ML-DFT (r2SCAN) gives a dilute Sb solute in Zr (P63/mmc) a solution energy E_sol (elemental solute reference) of -1.50 eV.
ML-r²SCAN+D3 predicts that amorphous Ge6AsSe3 (remark: a learned potential made the glass) has a formation energy of -0.03 eV atom⁻¹.
ML-DFT (PBEsol) predicts that hexagonal Hf3Ti9Al2N9 (P-6m2, no. 187) has a formation energy of -1.63 eV atom⁻¹.
ML-r²SCAN+rVV10 gives triclinic Ca2FeSn2Pb4S9 (P-1, no. 2) a formation energy of -0.97 eV atom⁻¹.
ML-DFT (r2SCAN) gives MgSc2Ti2Si4O18 (P1) a static ε_r of 9.7.
ML-r²SCANh predicts that rhombohedral CaHfN2 (R-3m, no. 166) has a static ε_r of 55.5.
ML-r²SCAN+rVV10 with HSE06 band edges predicts that ML MoSe2 on a NbSe2 electrode (remark: this method failed a lab check) has a Schottky barrier to the conduction band of 1.63 eV.
ML-r²SCAN+rVV10 with HSE06 band edges gives orthorhombic V2MoO8 (010)/rhombohedral RbTmS2 (0001) (remark: 4f levels left out) a valence-band offset (V2MoO8 minus RbTmS2) of -1.64 eV.
ML-DFT (r2SCAN) predicts that amorphous Ta13.9Si9.6Y7.8Ti4.3O44.4N19.9 (remark: a learned potential made the glass) has a formation energy of -2.50 eV atom⁻¹.
ML-hybrid DFT (HSE06) gives the (001) monoclinic RbCrO3Br surface (P21/c, no. 14) (from the bulk band edges) a VBM depth below vacuum of 8.12 eV.
ML-DFT (r2SCAN) predicts that monoclinic La3Cr8Ga3Co3N4 (Pc, no. 7) has a room-temperature resistivity of 142 uOhm cm.
ML-DFT (r2SCAN) predicts that hexagonal Gd2Y2Sb2SeO10 (P63mc, no. 186) has a hole effective mass of 2.39 mₑ.
ML-DFT (r2SCAN) predicts that tetragonal Hf2TiPdO (P4/mmm, no. 123) has a formation energy of -1.33 eV atom⁻¹.
ML-r²SCAN+rVV10 with HSE06 band edges predicts that V_{S} in orthorhombic FeZnS2 (Pna21, no. 33) (in the growth limit that most favours this defect) (remark: further charges may be stable) has a formation energy ΔE_f with the Fermi level at the center of the bandgap of 2.44 eV.
ML-r²SCAN and r²SCAN+rVV10 gives monoclinic K4(AsO3)2·3H2O (C2/c, no. 15) a static ε_r of 6.6.
ML-DFT (r2SCAN) gives tetragonal Zr6Nb5In5Ni10Ge4 (I-42d, no. 122) (remark: without LO-TO splitting) a maximum zone-center phonon frequency (no LO-TO splitting) of 290 cm-1.
ML-r²SCAN, quasi-harmonic to first order predicts that ScMnB4 (Pbam) has a mean linear thermal expansion coefficient at 300 K from r2SCAN of 6.6 ppm/K.
ML-r²SCAN+D3 gives amorphous germanium-arsenic-antimony-tellurium-sulfur (8 at.% Ge, 22 at.% As, 40 at.% Sb, 22 at.% Te and 8 at.% S) (remark: a learned potential made the glass) a predicted energy gap excluding band tails of 1.04 eV.
ML-r²SCAN+rVV10 with HSE06 band edges gives N_{Te} in rhombohedral TeSe2 (R-3m, no. 166) (in the growth limit that most favours this defect) (remark: further charges may be stable) a formation energy ΔE_f with the Fermi level at the center of the bandgap of 2.99 eV.
ML-r²SCAN with HSE06 band edges predicts that the interface between YZn and H-terminated diamond (111) (remark: this method failed a lab check) has a Schottky barrier to the conduction band of 3.81 eV.
ML-r²SCAN+rVV10 gives ML phosphorene on a CoSi2 (110) electrode an unrelaxed W_sep of 1.93 J/m^2.
ML-r²SCAN+rVV10 gives monoclinic C9H16N3O2P (P21, no. 4) a m_e* of 6.4 mₑ.
ML-RPBE gives the (010) orthorhombic Pa2NHTe2 surface (Ibam, no. 72) an O adsorption energy (RPBE) of -0.99 eV.
ML-HSE06 on a learned potential's paths gives diffusion of interstitial Te in cubic Al8SiSb6Te (F-43m, no. 216) (path: the easiest) a diffusion barrier of 0.73 eV.
ML-r²SCAN and HSE06 gives Gd5O4(SeO3)2Cl3 (C2/m) an optical dielectric constant of 3.57.
ML-r²SCAN+rVV10 gives orthorhombic Rb2LiVSe4 (Fddd, no. 70) a shear modulus of 7.5 GPa.
ML-DFT (r2SCAN) gives the (21-30) hexagonal Ho3Cu3TaGe2 surface (P-62m, no. 189) a surface formation energy of 1.54 J/m^2.
ML-r²SCAN+rVV10 predicts that trigonal RbNaPuF6 (P-31c, no. 163) has a hole effective mass of 48 mₑ.
ML-HSE06 + spin-orbit coupling gives the In0.875Ga0.125As/In0.4375Ga0.5625As0.1875P0.8125 heterojunction (substrate: ZnTe(001)) (remark: this method failed a lab check) a valence-band offset (In0.875Ga0.125As minus In0.4375Ga0.5625As0.1875P0.8125) of 0.03 eV.
ML-r²SCAN+rVV10 gives the (11-20) surface of Al5SeTl4 (R3m) a surface formation energy of 0.54 J/m^2.
ML-r²SCAN+rVV10 gives the (010) orthorhombic scandium oxyhydroxide surface (Cmc21, no. 36) a VBM depth below vacuum of 5.43 eV.
ML-DFT (r2SCAN) predicts that a dilute solid solution of yttrium in face-centered cubic gold has a solution energy E_sol (elemental solute reference) of -2.72 eV.